Sc4Ir5Sn (P4/mmm) by ML-r2SCAN → elastic constant C11 280 GPa
MnIn2SeS3 (P1, #1) by ML-r2SCAN+rVV10 shifted to the HSE06 gap → predicted offset of the absorption onset above the band gap 0.088 eV
La6InSn2Br20 (C2/m, #12) by ML-r2SCAN+rVV10 → minimum lattice thermal conductivity κ_min 0.278 W/m·K
RbLuMnWO6 (P21) by ML-r2SCAN+U → largest site-resolved magnetic moment 4.1 Bohr magnetons
Ta4SiC2As (P-6m2, #187) by ML-r2SCAN → reflectance at a wavelength of 633 nm 56.1 %
Mg7CdHg8S16 (C2) by ML-r2SCAN+SOC → valence-band spin splitting Δ_v 1.90 meV
K5Tb4Ge4O16F (I-4, #82), at 300 K by ML-r2SCAN → percentage share of four-phonon interactions in the scattering of heat-conducting phonons 7.6
Ca4Pd3Cu (Pmm2, #25) by ML-r2SCAN → ρλ 22.6 ×10⁻¹⁶ Ω m²